None of the values below was calculated or measured; each is a machine-learned estimate of what the named method would yield. Some random noise has been added.

Entry for the interface between Ni(111) and Hf-ended SrHfO3(010) (orthorhombic perovskite structure) containing Cl at 13.0 atoms per nm² (remark: this method failed a lab check: a work of adhesion's change between two substrates): ML-predicted r2SCAN+rVV10 relaxed interfacial work of separation = 0.68 J/m2.
With exchange and correlation described by ML-predicted r2SCAN, the interface segregation energy (lowest-energy interface site minus semiconductor bulk site) for one O atom in an interstitial position where Gd3Si5 meets Ge(001) (remark: an idealized interface) is -3.2 eV.
Turning to a vacant lattice site in Ge (Fd-3m) after capturing an extra Ag atom between lattice sites, the ML-predicted HSE06 neutral binding energy (referenced to the two isolated neutral defects, positive if pairing is favoured) amounts to 2.9 eV.
[ML-predicted HSE06] The pair binding energy for the nearest-neighbour configuration of Sn occupying one Si site and a substitutional Zn atom in silicon (remark: all defects neutral) is about 0.0 eV.
The ML-predicted r2SCAN impurity-modified work of separation for TiSi2(111) (C54 structure) coated with Sb(0001), with an amount of S equivalent to 2.14 ML at the boundary (remark: not checked against measurements) is 0.1 J/m2.
For a system consisting of a substitutional B atom at an interface site in the TaC/Ge(110) stack (remark: an idealized interface), the ML-predicted r2SCAN solute segregation energy (energy with the dopant at its preferred interface site less that with it in the semiconductor) is -0.3 eV.
Modelling the nearest-neighbour pair of substitutional Ru on the Ti site and a vacancy left by a missing O atom in rutile TiO2 with ML-predicted HSE06, one finds that the neutral-state binding energy is 1.9 eV.
The entry for substitutional N on the Si site immediately neighbouring Bi occupying one Si site in SiGe (F-43m) records the ML-predicted HSE06 pair dissociation energy (energy needed to split the neutral pair into isolated neutral defects) as 0.5 eV.
